Estimates, from a fitted model

For each compound: ML-estimated formation enthalpy [eV/at.]; ML-estimated highest phonon frequency [cm⁻¹]; ML-estimated heat conductivity [W/(m K)]
Sm2Pb2O7 | -2.3, 648, 1.82
TmP | -1.7, 238, 9.8
Gd2Br21Au5 (No. 92) | -0.72, 269, 0.53
Y3CoGe7 | -0.64, 264, 10.3
Ni(SbSe3)2 | -0.24, 255, 1.55
SrCu4 | -0.04, 218, 63
Ca3Cl6O14 | -0.9, 970, 2.03
Li2TlS2 | -1.0, 410, 1.26
Sm0.92Gd0.08CoO2.982 | -2.6, 677, 3.84
NbBr2 | -1.1, 283, 2.79
AuI3 | -0.06, 183, 0.71
TbSI0.23Cl0.77 | -2.4, 338, 1.37
RhAl3 | -0.67, 425, 9.3
Pr2MgN3 | -1.4, 583, 3.16
Mg(AsF6)2 | -2.5, 796, 1.99
Nb2BiClO6 | -2.3, 890, 1.52
Zn3Te4 | -0.46, 194, 2.15
P-6 RbNdF4 | -4.0, 384, 2.14
Br2O5 | 0.03, 895, 2.19
CeIr | -0.8, 154, 12.7
Ni0.92W0.08 | -0.03, 288, 29.6
Al3PNO3F5 | -3.2, 1217, 4.31
AuBr6Gd | -1.1, 246, 0.64
Si6Cl4O2 | -1.1, 841, 3.97